Neural-network predictions for possibly hypothetical materials (not simulated directly).

ML-r²SCAN run on LiHf₂P₃O₁₂ [R-3c, no. 167] finished: energy separation ΔE to the next valence band = 0.019 eV